Machine-learning estimates, not calculations

film of rock-salt InTe(100) on cubic Rb2PtCl6(100)
functional: ML-estimated r2SCAN+rVV10
remark: this method failed a lab check: work of separation
separation work: 0.2 J m-2

film of orthorhombic Pd3Te2(010) on rhombohedral SmSI(0001)
functional: ML-estimated r2SCAN+rVV10
remark: this method failed a lab check: work of separation
separation work: 0.3 J m-2

film of monoclinic Pt3Si(11-1) on tetragonal Ti5Te4(100)
functional: ML-estimated r2SCAN+rVV10
separation work: 1.8 J m-2

K(110)/V-terminated aluminium diboride-type VB2(0001) interface
functional: ML-estimated r2SCAN+rVV10
remark: this method has passed no lab check, and failed one on pairs that react
ideal work of separation (W_sep): 0.8 J m-2

film of monoclinic Ni3Sn4(100) on hexagonal Sc5Si3(0001)
functional: ML-estimated r2SCAN+rVV10
separation work: 3.4 J m-2

Na(110)/CuAl2-type W2B(101) interface
functional: ML-estimated r2SCAN+rVV10
remark: this method has passed no lab check, and failed one on pairs that react
ideal work of separation (W_sep): 1.5 J m-2

P-6m2 MoP(10-11) on P4/mmm PdHg(101)
functional: ML-estimated r2SCAN+rVV10
separation work: 2.5 J m-2

film of hexagonal InN(11-20) on chalcopyrite MgGeAs2(100)
functional: ML-estimated r2SCAN+rVV10
separation work: 1.7 J m-2

Y(0001)/orthorhombic perovskite-type SrHfO3(001) interface
functional: ML-estimated r2SCAN+rVV10
remark: this method failed a lab check: a work of adhesion's change between two substrates
ideal work of separation (W_sep): 1.8 J m-2

film of orthorhombic PbBr2(101) on monoclinic Nb2O5(001)
functional: ML-estimated r2SCAN+rVV10
separation work: 0.4 J m-2

film of monoclinic Nb2Se(001) on rutile IrO2(101)
functional: ML-estimated r2SCAN+rVV10
separation work: 2.3 J m-2

Be(0001)/B-terminated CuAl2-type Ta2B(001) interface
functional: ML-estimated r2SCAN+rVV10
remark: this method has passed no lab check, and failed one on pairs that react
ideal work of separation (W_sep): 3.9 J m-2

film of cubic HfN(100) on perovskite KTaO3(110)
functional: ML-estimated r2SCAN+rVV10
remark: this method failed a lab check: work of separation
separation work: 1.8 J m-2

film of hexagonal Ti(10-10) on orthorhombic GaO2H(100)
functional: ML-estimated r2SCAN+rVV10
remark: this method failed a lab check: work of separation
separation work: 4.8 J m-2

Fddd TiSi2(010) on P-6m2 TaN(10-10)
functional: ML-estimated r2SCAN+rVV10
separation work: 2.1 J m-2

C2/m TaTe2(20-1) on Fm-3m Ag(111)
functional: ML-estimated r2SCAN+rVV10
separation work: 1 J m-2

P63/mmc Li3P(0001) on P-3m1 La2O2S(0001)
functional: ML-estimated r2SCAN+rVV10
separation work: 1.4 J m-2

Fm-3m NbN(100) on P63/mmc Li3P(0001)
functional: ML-estimated r2SCAN+rVV10
remark: this method failed a lab check: work of separation
separation work: 1 J m-2

film of cubic ZnSe(110) on tetragonal ZnGa2Te4(100)
functional: ML-estimated r2SCAN+rVV10
separation work: 0.2 J m-2

film of tetragonal Fe2B(101) on orthorhombic PdGe(101)
functional: ML-estimated r2SCAN+rVV10
separation work: 3.1 J m-2

film of bcc Li(111) on β-BeO2H2(011)
functional: ML-estimated r2SCAN+rVV10
remark: this method failed a lab check: work of separation
separation work: 0.7 J m-2

film of perovskite NdScO3(001) on tetragonal BaTiO3(110)
functional: ML-estimated r2SCAN+rVV10
separation work: 2.9 J m-2

film of hexagonal Nb2GaC(0001) on cubic Pd13Te3(111)
functional: ML-estimated r2SCAN+rVV10
separation work: 4.5 J m-2

I41md NbP(103) on P-3m1 Ag2F(01-11)
functional: ML-estimated r2SCAN+rVV10
separation work: 1.5 J m-2

film of tetragonal InGaP2(001) [zincblende (100)] on cubic BaSnO3(100)
functional: ML-estimated r2SCAN+rVV10
separation work: 1.6 J m-2

film of cubic ScAl3(100) on cubic SrSe(100)
functional: ML-estimated r2SCAN+rVV10
remark: this method failed a lab check: work of separation
separation work: 0.5 J m-2

film of orthorhombic K2S3(010) on trigonal GeO2(10-11)
functional: ML-estimated r2SCAN+rVV10
separation work: 0.9 J m-2

CuPd(110)/X2 oxyorthosilicate-type Y2SiO5(001) interface
functional: ML-estimated r2SCAN+rVV10
remark: this method failed a lab check: a work of adhesion's change between two substrates
ideal work of separation (W_sep): 1.1 J m-2

I41/amd Mo2N(001) on C2/m Ni3Sn4(001)
functional: ML-estimated r2SCAN+rVV10
separation work: 2.5 J m-2

Pnma NiGe(011) on Pnna GeAsSe(001)
functional: ML-estimated r2SCAN+rVV10
remark: this method failed a lab check: work of separation
separation work: 0.4 J m-2

Fm-3m Ni(111) on Fm-3m KBr(100)
functional: ML-estimated r2SCAN+rVV10
remark: this method failed a lab check: work of separation
separation work: 0.4 J m-2

film of orthorhombic Hf3AlN(010) on pyrite-type PdSb2(110)
functional: ML-estimated r2SCAN+rVV10
separation work: 3.8 J m-2